At the ML-r2SCAN+U level, EuSbGe2O7 (C2) shows a mean-field ordering temperature of 7.9 K.
At the ML-DFT (r2SCAN) level, TiZnSeS4O2 (P21/c) shows a predicted minimum vertical band gap in the presence of SOC of 1.10 eV.
At the ML-r2SCAN+rVV10 level, AsSe4 (No. 88) shows an optical dielectric constant (real part, 633 nm) of 6.1.
According to ML-DFT (r2SCAN), Sc3Ni7Zn2 (No. 166) has a reflectivity for light of wavelength 633 nm of 65.6 %.
According to ML-r2SCAN+rVV10 and r2SCAN, K6InSbSe6 (P-1) has an intensity of the strongest IR band of 275 km/mol.
According to ML-r2SCAN+rVV10 shifted to the HSE06 gap, C8H12O8Ti (No. 64) has a refractive-index anisotropy at 589 nm of 0.191.
At the ML-r2SCAN+rVV10 level, BeInAlSiAs4 (No. 82) shows a cohesive energy of the solid of 3.78 eV per atom.
According to ML-hybrid DFT (HSE06), Ga4Al2O9 (No. 12) has a predicted electronic band gap Eg with SOC included of 4.89 eV.